Surrogate-model predictions

4H-SiC [P63mc], Si at a C site beside Nb at a C site; ML-estimated HSE06 (remark: shallow levels aren't counted); (+2/+1) level measured from the valence band maximum 0.53 eV
Si, Ni atom at an interstitial site in the +1 charge state, diamond-cubic; ML-estimated r2SCAN; activation energy for migration 0.14 eV
bulk 2H-MoS2, interstitial O and substitutional F on the S site side by side; estimated HSE06; pair binding energy for a Fermi level at mid-gap 0.51 eV
monoclinic HfO2 [P21/c], single Al atom replacing Hf directly beside As substituting for Hf; ML-HSE06; pair binding energy for a Fermi level at mid-gap 0.58 eV
InGaZnO4 [P2/m], Ba atom occupying a Ga site next to N on the O site, an ordered alloy; ML-predicted HSE06; reaction energy gain for Ba_Ga(-1) + N_O(-1) → Ba_Ga–N_O(-2) -0.83 eV
wurtzite BeO, P on interstitial sites with charge -1; surrogate r2SCAN; migration energy 1.53 eV
SiGe, ordered as zinc blende (the real alloy is random), first-neighbour pair formed by Ni occupying one Si site and the Li-on-Si substitution; estimated HSE06 (remark: shallow levels aren't counted); location of ε(0/-1) above the valence band edge 0.28 eV
wurtzite AlN, Se substituting for N and a single Cr interstitial side by side; ML-predicted HSE06 (remark: shallow levels aren't counted); thermodynamic charge transition level (+3/+2) from the valence band 1.35 eV